Estimates for ideal, clean interfaces

hexagonal MoSe2(0001)/β-Zr2N2S(0001) interface by ML-r2SCAN+rVV10 => work of separation 0.34 J/m^2
P-3m1 Er2O2Se(01-11) on P212121 Ag2SiO3(011) by ML-r2SCAN+rVV10 => work of separation 1.1 J/m^2
cubic ScAl3(100)/tetragonal WSi2(001) interface by ML-r2SCAN+rVV10 => work of separation 2.78 J/m^2
tetragonal TaAs(103)/hexagonal MnAs(10-10) interface by ML-r2SCAN+rVV10 => work of separation 1.28 J/m^2
bcc V(100)/orthorhombic ScGe(001) interface by ML-r2SCAN+rVV10 => work of separation 3.03 J/m^2
LiAlO2(100) with a Rh(001) overlayer by ML-r2SCAN+rVV10 (remark: this method failed a lab check: a work of adhesion's change between two substrates) => work of separation 0.94 J/m^2
Al(111) on ZnTiO3(10−14) (ilmenite structure) by ML-r2SCAN+rVV10 (remark: this method failed a lab check: a work of adhesion's change between two substrates) => work of separation 1.27 J/m^2
HfSi2(111) with a Zn(0001) overlayer by ML-r2SCAN+rVV10 (remark: this method has passed no lab check, and failed one on pairs that react) => work of separation 1.55 J/m^2
Fm-3m HoS(100) on Fm-3m Ag(100) by ML-r2SCAN+rVV10 => work of separation 1.41 J/m^2
CsCl-type NdHg(110)/cubic MgAu(111) interface by ML-r2SCAN+rVV10 => work of separation 1.94 J/m^2
Fm-3m Ag(100) on Pm-3m TmMg(110) by ML-r2SCAN+rVV10 => work of separation 2.36 J/m^2
Pm-3m LaPd3(110) on Pnma YAlO3(100) by ML-r2SCAN+rVV10 (remark: this method failed a lab check: work of separation) => work of separation 1.47 J/m^2
wolframite InNbO4(010)/hexagonal LiO(0001) interface by ML-r2SCAN+rVV10 => work of separation 1.08 J/m^2
fcc Pb(100)/cubic MgAl2O4(100) interface by ML-r2SCAN+rVV10 (remark: this method failed a lab check: work of separation) => work of separation 0.83 J/m^2
P4/mmm FePt(001) on P-1 CaGe2O5(100) by ML-r2SCAN+rVV10 (remark: this method failed a lab check: work of separation) => work of separation 2.08 J/m^2
hexagonal Sr(0001)/hexagonal Cr2AlC(0001) interface by ML-r2SCAN+rVV10 => work of separation 2.1 J/m^2
Pnma SrCO3(100) on R-3c InF3(0001) by ML-r2SCAN+rVV10 => work of separation 0.84 J/m^2
P42/mnm SnO2(100) on Pnma GdScO3(001) by ML-r2SCAN+rVV10 => work of separation 2.47 J/m^2
tetragonal NbP(101)/tetragonal MoSi2(110) interface by ML-r2SCAN+rVV10 => work of separation 3.13 J/m^2
orthorhombic BaTiO3(100)/cubic Ba2MgWO6(100) interface by ML-r2SCAN+rVV10 => work of separation 2.99 J/m^2
body-centered tetragonal In(101)/cubic SrMg(111) interface by ML-r2SCAN+rVV10 => work of separation 1.58 J/m^2
orthorhombic CuSbS2(001)/β-BaCu4S3(011) interface by ML-r2SCAN+rVV10 => work of separation 0.71 J/m^2
cubic ZrRh3(110)/cubic V3Sb(110) interface by ML-r2SCAN+rVV10 => work of separation 6.19 J/m^2
orthorhombic K2PtS2(001)/cubic Li2S(111) interface by ML-r2SCAN+rVV10 => work of separation 0.43 J/m^2